Within ML-r2SCAN meta-GGA, the La-Zn-Ag compound La₅ZnAg₄ (P4/mmm, no. 123) is found to have a 66 component of the elastic stiffness tensor in Voigt notation of 26 GPa.